Estimated by a model fitted to DFT

When layered boron nitride-structured BN(0001) covered by Ca(111) is calculated with ML-estimated r2SCAN+rVV10 (remark: this method failed its lab check), the ideal work of separation is 0.18 J/m^2. We ran ML-estimated r2SCAN+rVV10 on trigonal Ta2C(10-10) covered by tetragonal Hf2Si(101) and found that its ideal work of separation is 4.84 J/m^2. When tetragonal Zr3GeO8(001) covered by α-W(100) is calculated with ML-estimated r2SCAN+rVV10 (remark: this method failed a lab check: work of separation), the ideal work of separation is 3.07 J/m^2. When orthorhombic LaYO3(001) covered by hexagonal NiAs(10-11) is calculated with ML-estimated r2SCAN+rVV10 (remark: this method failed a lab check: work of separation), the ideal work of separation is 1.38 J/m^2. We ran ML-estimated r2SCAN+rVV10 on α-GaGeTe(0001) covered by TiSi2(001) [Fddd] (remark: this method failed a lab check: work of separation) and found that its ideal work of separation is 0.56 J/m^2. When monoclinic YTaO4(010) covered by orthorhombic RuB2(001) is calculated with ML-estimated r2SCAN+rVV10 (remark: this method failed a lab check: work of separation), the ideal work of separation is 1.23 J/m^2. We ran ML-estimated r2SCAN+rVV10 on Pm-3m TiRe(100) on R3m GeTe(11-20) (remark: this method failed a lab check: work of separation) and found that its ideal work of separation is 3.3 J/m^2. When tetragonal AlInAs2(001) [zincblende (100)] covered by cubic AgBr(100) is calculated with ML-estimated r2SCAN+rVV10, the ideal work of separation is 0.95 J/m^2. When orthorhombic ScGe(010) covered by L12 ScRh3(111) is calculated with ML-estimated r2SCAN+rVV10, the ideal work of separation is 3.09 J/m^2. We ran ML-estimated r2SCAN+rVV10 on β-WP2(010) covered by orthorhombic Hf3AlN(010) and found that its ideal work of separation is 3.47 J/m^2. When I4/mmm TiAl3(112) on Cmcm ScGe(111) is calculated with ML-estimated r2SCAN+rVV10, the ideal work of separation is 2.26 J/m^2. When I4/mmm TaNi2(001) on Fm-3m Pd(111) is calculated with ML-estimated r2SCAN+rVV10, the ideal work of separation is 4.41 J/m^2. We ran ML-estimated r2SCAN+rVV10 on hexagonal ZnO(11-20) covered by tetragonal K2HgO2(110) and found that its ideal work of separation is 0.79 J/m^2. When monoclinic BaBiO3(10-1) covered by hexagonal TaB2(10-11) is calculated with ML-estimated r2SCAN+rVV10 (remark: this method failed a lab check: work of separation), the ideal work of separation is 2.92 J/m^2. When orthorhombic Pd3S(001) covered by hexagonal Nb3Te4(10-10) is calculated with ML-estimated r2SCAN+rVV10, the ideal work of separation is 1.92 J/m^2. We ran ML-estimated r2SCAN+rVV10 on C40 TaGe2(0001) covered by fcc Pd(111) and found that its ideal work of separation is 4.12 J/m^2. We ran ML-estimated r2SCAN+rVV10 on rhombohedral BaSnF6(11-20) covered by cubic FeCo(110) (remark: this method failed a lab check: work of separation) and found that its ideal work of separation is 0.53 J/m^2. We ran ML-estimated r2SCAN+rVV10 on Pm-3n Mo3Si(100) on Pnma Ca2Sn(100) (remark: this method failed a lab check: work of separation) and found that its ideal work of separation is 2.09 J/m^2. When half-Heusler ThNiSn(110) covered by orthorhombic AlTaO4(010) is calculated with ML-estimated r2SCAN+rVV10, the ideal work of separation is 1.32 J/m^2. When I4/mcm Ni2B(101) on Fm-3m ZrO2(111) is calculated with ML-estimated r2SCAN+rVV10 (remark: this method failed a lab check: work of separation), the ideal work of separation is 1.51 J/m^2. When wurtzite CuI(10-10) covered by hexagonal CaAgP(10-10) is calculated with ML-estimated r2SCAN+rVV10, the ideal work of separation is 1.25 J/m^2. We ran ML-estimated r2SCAN+rVV10 on tetragonal ZrAl3(001) covered by orthorhombic Ru5Si3(100) and found that its ideal work of separation is 4.31 J/m^2. We ran ML-estimated r2SCAN+rVV10 on L12 NbRh3(110) covered by cubic MgAu(110) and found that its ideal work of separation is 3.07 J/m^2. When orthorhombic HfSi(210) covered by fcc Co(110) is calculated with ML-estimated r2SCAN+rVV10, the ideal work of separation is 4 J/m^2. We ran ML-estimated r2SCAN+rVV10 on orthorhombic Nb2B3(010) covered by AuCu3-type TmIn3(100) and found that its ideal work of separation is 3.64 J/m^2. When orthorhombic CaTiO3(100) covered by cubic CoSi2(110) is calculated with ML-estimated r2SCAN+rVV10 (remark: this method failed a lab check: work of separation), the ideal work of separation is 1.86 J/m^2. We ran ML-estimated r2SCAN+rVV10 on rock-salt KF(100) covered by β-W(100) (remark: this method failed a lab check: work of separation) and found that its ideal work of separation is 0.78 J/m^2. We ran ML-estimated r2SCAN+rVV10 on P6/mmm La10Si8O3(10-10) on P63/mmc Na3Sb(10-10) (remark: this method failed a lab check: work of separation) and found that its ideal work of separation is 0.88 J/m^2. We ran ML-estimated r2SCAN+rVV10 on Pnma LaRhO3(100) on F-43m GaAs(110) and found that its ideal work of separation is 1.79 J/m^2. We ran ML-estimated r2SCAN+rVV10 on α-silicon nitride-structured Si3N4(10−10) covered by CuPd(110) (remark: this method failed its lab check) and found that its ideal work of separation is 2.3 J/m^2. We ran ML-estimated r2SCAN+rVV10 on I4/mmm Cs2HgO2(110) on P42/mnm GeO2(110) and found that its ideal work of separation is 0.61 J/m^2. We ran ML-estimated r2SCAN+rVV10 on Fd-3m LaRu2(111) on Pm-3m Ca3BiN(110) (remark: this method failed a lab check: work of separation) and found that its ideal work of separation is 1.86 J/m^2.